Approximate values from a learned model (not simulated directly).

* a-SnO₂–Al₂O₃ (96.4 mol% SnO₂, 3.6 mol% Al₂O₃): ML-r2SCAN+rVV10 (remark: a learned potential made the glass) formation energy E_f -1.8 eV/atom
* amorphous Sn52In20Si15Ge13 oxide: ML-r2SCAN+rVV10 (remark: a learned potential made the glass) formation energy E_f -1.9 eV/atom
* amorphous Ti58Zn42 oxide: ML-r2SCAN+rVV10 (remark: a learned potential made the glass) formation energy E_f -2.8 eV/atom
* a-(Al₂O₃)₀.₄₉₃(TiO₂)₀.₄₀₃(SiO₂)₀.₁₀₄: ML-r2SCAN+rVV10 (remark: a learned potential made the glass) formation energy E_f -3.2 eV/atom